A fitted model's guesses (not simulated directly)

Pt (P63/mmc), dilute Fe solute by ML-r²SCAN+rVV10 -> solution energy relative to the elemental solute -1.28 eV
ordered Sc7Hf0.5Ti0.5(100) slab (Amm2) by ML-r2SCAN meta-GGA -> *NH3 adsorption energy ΔE from r2SCAN -1.29 eV
Hg0.125Zn0.5Mg0.375S0.6875Se0.3125/Hg0.5Zn0.25Cd0.25S0.1875Se0.8125 on InP(001) by ML-HSE06 + SOC (remark: this method failed a lab check) -> barrier height for holes going from Hg0.125Zn0.5Mg0.375S0.6875Se0.3125 to Hg0.5Zn0.25Cd0.25S0.1875Se0.8125 -0.58 eV
amorphous Al56Ti36Se8 oxide by ML-r²SCAN+rVV10 (remark: a learned potential made the glass) -> Young's modulus 133 GPa
Zn3BeTe4 (P-43m), Ni_Zn defect by ML-r²SCAN+rVV10 with HSE06 band edges (remark: further charges may be stable) -> E(+/0) - E_VBM 0.01 eV
I4/mmm La2BiO2(101) on Fm-3m CrN(100) by ML-r²SCAN+rVV10 with HSE06 band edges (remark: this method failed a lab check) -> barrier height Φ_Bn 0.44 eV
P (P-1), Ge on P's site by ML-HSE06 hybrid DFT (remark: further charges may be stable) -> E(+/0) - E_VBM 0.49 eV
Ba2MnN3 (P2), at 300 K by ML-r2SCAN meta-GGA -> monoisotopic lattice thermal conductivity 2.19 W/mK
junction between PbTiO3 and SrxPb1−xSnO3 (x = 0.5) grown on LaInO3(001) by an ML model of a dielectric-dependent hybrid + SOC (remark: this method failed a lab check) -> barrier height for holes going from PbTiO3 to Sr0.5Pb0.5SnO3 0.64 eV
Rb2CoMnS4 (P-4m2) by ML-HSE06 hybrid DFT -> predicted bandgap 0.92 eV
Fm-3m Al(100) on Fm-3m KH(100) by ML-r²SCAN+rVV10 with HSE06 band edges (remark: this method failed a lab check) -> barrier height Φ_Bn 2.37 eV
amorphous B18As5Se77 by ML-r²SCAN with HSE06's shift (remark: a learned potential made the glass; this method failed a lab check) -> predicted Tauc gap 1.71 eV
beryllium carbonate (BeCO3) (P4122) by ML-r²SCAN+U (remark: without LO-TO splitting) -> top zone-centre optical mode 1649 cm-1
SrMo2O5 (Cccm), (110) surface by ML-r2SCAN meta-GGA -> WF 3.46 eV
C12H14O6 (P21/c) by ML-r²SCAN+rVV10 -> hole effective mass m_p* 6.6 m_e
Be7SiN6 (P21) by ML-r2SCAN meta-GGA -> static ε_r 10.9
junction between Ba0.5Sr0.5Sn0.25Ti0.75O3 and Ba0.5Pb0.5Sn0.25Ti0.75O3 grown on BaSnO3(001) by an ML model of a dielectric-dependent hybrid + SOC (remark: this method failed a lab check) -> barrier height for electrons going from Ba0.5Sr0.5Sn0.25Ti0.75O3 to Ba0.5Pb0.5Sn0.25Ti0.75O3 -0.17 eV
Rh5Co4Si (P4/mmm) by ML-r2SCAN meta-GGA -> predicted bandgap 0.00 eV
non-crystalline Ti17B83 by ML-r2SCAN meta-GGA (remark: a learned potential made the glass) -> mass per unit volume 4.70 g cm⁻³
CdTe/ZnTe on MgSe0.1875Te0.8125(110) by ML-HSE06 + SOC (remark: this method failed a lab check) -> barrier height for holes going from CdTe to ZnTe 0.03 eV
Be3Co2Si2(021) slab (Cmcm) by ML-r2SCAN meta-GGA -> WF 4.47 eV
junction between β-AlxIn1−xGaO3 (x = 0.5) and β-(AlxGa1−x)2O3 (x = 0.75) grown on β-Ga2O3(−201) by an ML model of a dielectric-dependent hybrid + SOC (remark: this method failed a lab check) -> barrier height for electrons going from β-Al0.5In0.5GaO3 to β-Al1.5Ga0.5O3 1.11 eV
C15H13F3O5 (P-1) by ML-r²SCAN+rVV10 -> predicted bandgap 3.05 eV
LiFeTi2O6 (C2/c) by ML-HSE06 hybrid DFT -> predicted bandgap 3.86 eV
strontium orthotellurate (Sr3TeO6) (R-3) by ML-r2SCAN meta-GGA -> electron effective mass m* 0.50 m_e
La7Si8PIr3Ru15 (Cm) by ML-r2SCAN meta-GGA -> G 67 GPa
amorphous Hf51Ti32Zr17 oxide by ML-r²SCAN+rVV10 (remark: a learned potential made the glass) -> Young's modulus 139 GPa
junction between KxAg1−xNbO3 (x = 0.5) and Ca0.5Pb0.5Sn0.75Ge0.25O3 grown on GdScO3(001) by an ML model of a dielectric-dependent hybrid + SOC (remark: this method failed a lab check) -> barrier height for electrons going from K0.5Ag0.5NbO3 to Ca0.5Pb0.5Sn0.75Ge0.25O3 0.83 eV
MgRuAl5(001) slab (P4/mmm) by ML-r2SCAN meta-GGA -> WF 3.74 eV
TaVO5 (P21/c), Cl_O defect, under the most favorable growth conditions for the defect by ML-r²SCAN with HSE06 band edges (remark: further charges may be stable) -> formation energy with the Fermi level at midgap -0.10 eV
film of BaMg2Bi2(10-11) on SrO(100), coincidence cell 2 by ML-r²SCAN+rVV10 (remark: this method failed a lab check) -> interfacial work of separation 0.69 J/m^2
FeMg8(411) slab (I4/mmm) by ML-r2SCAN meta-GGA -> WF 3.63 eV